Machine-learning estimates (not simulated directly).

We ran ML-r2SCAN+rVV10 with HSE06 band edges on the tetragonal PbClF(001)/tetragonal Ga2AsP(100) [zincblende (110)] heterointerface, lattice match 2 and found that its valence offset (film less substrate) is -2.91 eV. When the orthorhombic BaPbO3(110)/cubic C(110) heterointerface, lattice match 2 is calculated with ML-r2SCAN+rVV10 with HSE06 band edges, the valence offset (film less substrate) is 0.29 eV.